# Machine-learning estimates for materials that may not exist (not first-principles results)

Compound & Space group & Theory & Result \\
\hline
caesium nickel fluoride & P6$_3$/mmc & ML-r2SCAN+U and HSE06 & electronic permittivity 2.4 \\
iron(III) oxide bromide & C2/m & ML-HSE06, on the structure from r2SCAN & electronic permittivity in HSE06 4.6 \\
ThB$_2$O$_5$ & C2/c & ML-DFT (r2SCAN) & electronic permittivity 3.1 \\
barium hexathiodiphosphate(IV) & Pc & ML-hybrid DFT (HSE06) & electronic permittivity 4.4 \\
Ta$_3$CN$_2$O$_{12}$ & P2$_1$2$_1$2$_1$ & ML-PBE0 & electronic permittivity 3.5 \\
scandium digermanate & Cm & ML-DFT (r2SCAN) & electronic permittivity 3.6 \\
Rb$_3$B$_6$O$_{10}$I & R3m & ML-hybrid DFT (HSE06) & electronic permittivity 2.6 \\
GeSi2O2 & P2221 & ML-hybrid DFT (HSE06) & electronic permittivity 5.7 \\
CuTiWO6 & P-421m & ML-hybrid DFT (HSE06) & electronic permittivity 5.4 \\
Na4NiH6 & R-3c & ML-hybrid DFT (HSE06) & electronic permittivity 3.3 \\
LuPO4 & P2221 & ML-DFT (r2SCAN) & electronic permittivity by r2SCAN 3.1 \\
antifluorite dipotassium telluride & - & ML-r2SCAN and r2SCAN+rVV10 & electronic permittivity 3.2 \\
AuCuLiSiTe$_4$ & I$\bar{4}$ & ML-DFT (r2SCAN) & electronic permittivity by r2SCAN 11 \\
K2Al4Sn2GeTe10 & P63mc & ML-DFT (r2SCAN) & electronic permittivity by r2SCAN 8 \\
NiPd(BO3)2 & R-3 & ML-r2SCAN and PBEsol+U & electronic permittivity 7.6 \\
LiCu$_7$Sc$_8$O$_{16}$ & P1 & ML-DFT (r2SCAN) & electronic permittivity by r2SCAN 5.4 \\